Compound & Space group & Method & Remark & Predicted VBM–CBM gap [eV] \\
\hline
Dy2MgSe4 & Fd-3m & ML-HSE06 & 4f levels left out & 2.13 \\